Estimated by a model fitted to DFT

Pt$_3$Sn (111) deposited on Al-terminated 312 MAX-structured Ti$_3$AlC$_2$ (0001)
functional: ML-predicted r²SCAN+rVV10
remark: this method has passed no lab check, and failed one on pairs that react
work of separation: 3.7 J/m²

Fm-3m Al(111) on Im-3m Cr(100)
functional: ML-predicted r²SCAN+rVV10
work of separation: 3.4 J/m²

trigonal SiTe$_2$ (0001) covered by fcc Pd (100)
functional: ML-predicted r²SCAN+rVV10
work of separation: 2.3 J/m²

hexagonal Sr (10$\bar{1}$0) covered by NaCl-type ThGe (100)
functional: ML-predicted r²SCAN+rVV10
work of separation: 1.2 J/m²

Cu$_3$Au (111) deposited on SiO$_2$ (100) (rutile type)
functional: ML-predicted r²SCAN+rVV10
remark: this method failed a lab check: a work of adhesion's change between two substrates
work of separation: 0.3 J/m²

cubic CoGa (111) covered by cubic ScAl$_3$ (110)
functional: ML-predicted r²SCAN+rVV10
work of separation: 3.9 J/m²

orthorhombic BiVO$_4$ (010) covered by hexagonal Ti$_2$InN (0001)
functional: ML-predicted r²SCAN+rVV10
remark: this method failed a lab check: work of separation
work of separation: 3.9 J/m²

fcc Au (110) covered by fcc Ag (110)
functional: ML-predicted r²SCAN+rVV10
work of separation: 2.9 J/m²

orthorhombic Si$_2$CN$_4$ (100) covered by C15 YNi$_2$ (100)
functional: ML-predicted r²SCAN+rVV10
remark: this method failed a lab check: work of separation
work of separation: 2 J/m²

tetragonal MnAl (001) covered by trigonal Ta$_2$C (0001)
functional: ML-predicted r²SCAN+rVV10
work of separation: 4.7 J/m²

rhombohedral InSe (0001) covered by rhombohedral TlBiTe$_2$ (0001)
functional: ML-predicted r²SCAN+rVV10
work of separation: 0.2 J/m²

tetragonal Ba$_2$HfS$_4$ (001) covered by hexagonal TaB$_2$ (0001)
functional: ML-predicted r²SCAN+rVV10
remark: this method failed a lab check: work of separation
work of separation: 1.6 J/m²

Pm-3m ScAl3(110) on Cmcm VB(010)
functional: ML-predicted r²SCAN+rVV10
work of separation: 4.2 J/m²

tetragonal Ta$_2$Si (101) covered by MAX-phase Ti$_2$AlN (0001)
functional: ML-predicted r²SCAN+rVV10
work of separation: 4.2 J/m²

bcc Na (110) covered by hexagonal ZrB$_2$ (0001)
functional: ML-predicted r²SCAN+rVV10
work of separation: 2 J/m²

hexagonal Cd (10$\bar{1}$0) covered by fcc Rh (111)
functional: ML-predicted r²SCAN+rVV10
work of separation: 2.9 J/m²

I-42m Cu2CdSiTe4(001) on Fm-3m MgO(100)
functional: ML-predicted r²SCAN+rVV10
work of separation: 0.5 J/m²

cubic HfRu (110) covered by L12 ThRh$_3$ (110)
functional: ML-predicted r²SCAN+rVV10
work of separation: 4.7 J/m²

bcc V (100) covered by tetragonal NbP (103)
functional: ML-predicted r²SCAN+rVV10
work of separation: 4.3 J/m²

rhombohedral GeSb$_2$Te$_4$ (0001) covered by CsCl-type NdHg (110)
functional: ML-predicted r²SCAN+rVV10
remark: this method failed a lab check: work of separation
work of separation: 1.2 J/m²

P4/mmm NbRu(101) on P6/mmm LaCu2(10-11)
functional: ML-predicted r²SCAN+rVV10
work of separation: 2.8 J/m²

cubic GaN (100) covered by trigonal CaI$_2$ (0001)
functional: ML-predicted r²SCAN+rVV10
work of separation: 0.2 J/m²

α-AlAsO$_4$ (01$\bar{1}$2) covered by B20 PdGa (110)
functional: ML-predicted r²SCAN+rVV10
remark: this method failed a lab check: work of separation
work of separation: 1.4 J/m²

rhombohedral CaGa$_2$As$_2$ (11$\bar{2}$0) covered by orthorhombic BaAg$_2$ (011)
functional: ML-predicted r²SCAN+rVV10
remark: this method failed a lab check: work of separation
work of separation: 1.2 J/m²

tetragonal Pd$_4$Se (110) covered by cubic LaCd (110)
functional: ML-predicted r²SCAN+rVV10
work of separation: 3.6 J/m²

trigonal BaZnO$_2$ (10$\bar{1}$0) covered by hexagonal ScAl$_3$C$_3$ (0001)
functional: ML-predicted r²SCAN+rVV10
work of separation: 3 J/m²

cubic InAs (110) covered by cubic ThN (100)
functional: ML-predicted r²SCAN+rVV10
remark: this method failed a lab check: work of separation
work of separation: 1.5 J/m²

cubic C (100) covered by hexagonal Mo$_2$GaC (0001)
functional: ML-predicted r²SCAN+rVV10
remark: this method failed a lab check: work of separation
work of separation: 5.5 J/m²

Pm-3m TbHg(100) on P6/mmm NbB2(10-11)
functional: ML-predicted r²SCAN+rVV10
work of separation: 2.9 J/m²

perovskite GdScO$_3$ (001) covered by orthorhombic Sb$_2$Se$_3$ (100)
functional: ML-predicted r²SCAN+rVV10
work of separation: 0.6 J/m²

tetragonal NbP (001) covered by ε-Cu$_{15}$Si$_4$ (100)
functional: ML-predicted r²SCAN+rVV10
work of separation: 3.9 J/m²

hexagonal Co (0001) covered by tetragonal Zr$_2$Ni (101)
functional: ML-predicted r²SCAN+rVV10
work of separation: 4 J/m²